# Neural-network predictions for known or invented materials (not calculations)

ML-r2SCAN meta-GGA predicts that the Zr-Au-Pd compound Zr2AuPd3 (R-3m) has a position of the lowest plasmon resonance of 10.6 eV.
ML-r2SCAN meta-GGA predicts that the molybdenum rhodium aluminum carbide Mo3RhAl2C (Fd-3m) has a universal anisotropic index of 0.0254.
ML-r²SCAN+rVV10 gives Sr3Bi4Sb2O18 (P321) a crystal binding energy relative to isolated atoms of 4.44 eV per atom.
ML-r2SCAN meta-GGA gives O6PtSSr (P312) a predicted volume deformation potential of the minimum direct band gap of -2.58 eV.
ML-r2SCAN meta-GGA gives the Hf-Zr-Ti-Fe compound Hf2Zr5Ti5Fe12 (P4/nbm) a volume of 14.6 Å3/atom.
ML-r2SCAN meta-GGA predicts that La2PtSi2 (P4/mbm) has a SOC-corrected formation energy of -0.98 eV per atom.
ML-r²SCAN+U gives the calcium indium oxide Ca3In4O9 (Cmm2) (calculated at 300 K) a lattice contribution to the thermal diffusivity of 0.97 mm²/s.
ML-r2SCAN meta-GGA predicts that Al2Mo4Si3Ta3 (R3m) has a maximum ρλ over the transport axes of 26.0 ×10⁻¹⁶ Ω m².